About these data: all values are estimated by a machine-learned model of the named method and are neither calculated nor measured. Some random noise has been added.

Here the interfacial dopant segregation energy for substitutional selenium on the Si site sitting between the ScGa<sub>3</sub> (relaxed from COD 1523115) film and the silicon(110) surface (remark: an idealized interface) is given by ML-estimated r2SCAN as -3.14 eV.
Using ML-estimated r²SCAN+rVV10, we find that the separation energy per unit area (after relaxation, impurity kept on the side that minimizes the energy) for a film of gold(111) on Ta-terminated ditantalum nitride (10-11) with an amount of sulfur equivalent to 1/3 ML at the interface (remark: this method has passed no lab check, and failed one on pairs that react) is 1.6 J m⁻².
The ML-estimated HSE06 prediction for the binding energy (positive if they attract) (between neutral defects) of the N_P–Ti_i center in ZB InP is about 1.1 eV.
Applied to a defect pair of a substitutional Al dopant and a substitutional Zr dopant in diamond cubic Si (No. 227), ML-estimated HSE06 gives the binding energy of the complex for neutral pair from neutral constituents (isolated defects minus complex) as about 0.77 eV.
System: the Pt<sub>3</sub>Sn(111)/magnesium fluoride (101) junction incorporating a sheet density of 1.2e15 chlorine atoms per cm² (remark: not checked against measurements); functional: ML-estimated r2SCAN; separation energy per unit area (after relaxation, impurity kept on the side that minimizes the energy): about 0.2 J m⁻².
We report the ML-estimated r²SCAN+rVV10 relaxed work of adhesion for ruthenium aluminide (110) bonded to molybdenum monoboride (112) with 2/3 ML of chlorine in between (remark: this method has passed no lab check, and failed one on pairs that react) as about 0.91 J m⁻².
For P on Si's site next to interstitial Ta in 3C-SiC (F-43m), the binding energy (positive if they attract) (between neutral defects) at the ML-estimated HSE06 level of theory is 1.1 eV.
